Machine-learning estimates, not calculations

[ML-predicted r2SCAN+rVV10] CsCl-type YbPd (110)/tetragonal WSi2 (101) stack: work of separation (WoS) = 2.7 J m-2
[ML-predicted r2SCAN+rVV10] hexagonal Ru (0001)/orthorhombic KAs (001) stack (remark: this method failed a lab check: work of separation): work of separation (WoS) = 0.87 J m-2
[ML-predicted r2SCAN+rVV10] hexagonal TiB2 (10-11)/fcc Cu (100) stack: work of separation (WoS) = 3.25 J m-2
[ML-predicted r2SCAN+rVV10] Fm-3m Ir(111) on Pm-3m TaIr3(110): work of separation (WoS) = 5.09 J m-2
[ML-predicted r2SCAN+rVV10] orthorhombic Ba2ZnAs2 (010)/cubic NaCl (110) stack: work of separation (WoS) = 0.45 J m-2
[ML-predicted r2SCAN+rVV10] monoclinic As2Te3 (001)/tetragonal Ba2PbO4 (112) stack: work of separation (WoS) = 0.78 J m-2
[ML-predicted r2SCAN+rVV10] cubic YPt3 (100)/tetragonal AgLaOS (102) stack (remark: this method failed a lab check: work of separation): work of separation (WoS) = 1.87 J m-2
[ML-predicted r2SCAN+rVV10] Pm-3m AuZn(110) on P63/mmc La(0001): work of separation (WoS) = 2.65 J m-2
[ML-predicted r2SCAN+rVV10] tetragonal Hf3Si2 (100)/cubic Laves phase YNi2 (100) stack: work of separation (WoS) = 4 J m-2
[ML-predicted r2SCAN+rVV10] Pnma Ni3B(001) on Fm-3m Cu(110): work of separation (WoS) = 3.72 J m-2
[ML-predicted r2SCAN+rVV10] cubic Ag2O (100)/trigonal La2O3 (0001) stack: work of separation (WoS) = 1.02 J m-2
[ML-predicted r2SCAN+rVV10] CaCu5-type ThIr5 (11-21)/hexagonal GaN (10-10) stack (remark: this method failed a lab check: work of separation): work of separation (WoS) = 2.91 J m-2
[ML-predicted r2SCAN+rVV10] P-6m2 TaN(10-10) on P42/n Hf3Ge(100): work of separation (WoS) = 3.49 J m-2
[ML-predicted r2SCAN+rVV10] Nb (110) deposited on Ta2Si (112) (remark: this method has passed no lab check, and failed one on pairs that react): interfacial cleavage energy = 4.38 J m-2
[ML-predicted r2SCAN+rVV10] D03 LaMg3 (111)/rhombohedral LaAlO3 (0001) stack (remark: this method failed a lab check: work of separation): work of separation (WoS) = 1.7 J m-2
[ML-predicted r2SCAN+rVV10] Pnma BaI2(100) on Fm-3m MgS(100): work of separation (WoS) = 0.24 J m-2
[ML-predicted r2SCAN+rVV10] hexagonal Pt2B (0001)/orthorhombic Ca2Ge (100) stack (remark: this method failed a lab check: work of separation): work of separation (WoS) = 1.85 J m-2
[ML-predicted r2SCAN+rVV10] Pnma PtSi(011) on Pmmn Cu3Sn(100): work of separation (WoS) = 2.14 J m-2
[ML-predicted r2SCAN+rVV10] chalcopyrite CaGeN2 (110)/orthorhombic Cd2GeAs4 (001) stack: work of separation (WoS) = 0.92 J m-2
[ML-predicted r2SCAN+rVV10] cubic ZnGa2O4 (100)/tetragonal MgF2 (100) stack: work of separation (WoS) = 0.87 J m-2
[ML-predicted r2SCAN+rVV10] Ag (001) deposited on LiCl (110) (remark: this method failed a lab check: a work of adhesion's change between two substrates): interfacial cleavage energy = 0.46 J m-2
[ML-predicted r2SCAN+rVV10] hexagonal BaAg5 (0001)/TaN (11-20) (P-6m2) stack: work of separation (WoS) = 2.65 J m-2
[ML-predicted r2SCAN+rVV10] hexagonal Cr2AlC (0001)/tetragonal SrS2 (100) stack (remark: this method failed a lab check: work of separation): work of separation (WoS) = 3.4 J m-2
[ML-predicted r2SCAN+rVV10] Pt (111) deposited on NbB (010) (remark: this method has passed no lab check, and failed one on pairs that react): interfacial cleavage energy = 5.46 J m-2
[ML-predicted r2SCAN+rVV10] Al(111) on Al-ended Ti3AlC2(0001) (312 MAX structure) (remark: this method has passed no lab check, and failed one on pairs that react): interfacial cleavage energy = 2.15 J m-2
[ML-predicted r2SCAN+rVV10] hexagonal TaB2 (0001)/tetragonal Hf2Si (211) stack: work of separation (WoS) = 4.84 J m-2
[ML-predicted r2SCAN+rVV10] half-Heusler YPtSb (110)/tetragonal MnF2 (100) stack: work of separation (WoS) = 1.4 J m-2
[ML-predicted r2SCAN+rVV10] Fm-3m ThGe(100) on Im-3m Na(100): work of separation (WoS) = 0.81 J m-2
[ML-predicted r2SCAN+rVV10] cubic YMg (110)/rhombohedral B13C2 (01-15) stack: work of separation (WoS) = 3.69 J m-2
[ML-predicted r2SCAN+rVV10] P63/mmc Tc(10-10) on Pm-3m Ti3InN(100): work of separation (WoS) = 4.24 J m-2
[ML-predicted r2SCAN+rVV10] body-centered cubic Li (100)/cubic BaO (100) stack (remark: this method failed a lab check: work of separation): work of separation (WoS) = 0.86 J m-2
[ML-predicted r2SCAN+rVV10] Fm-3m VH2(110) on Fm-3m CeO2(111) (remark: this method failed a lab check: work of separation): work of separation (WoS) = 1.96 J m-2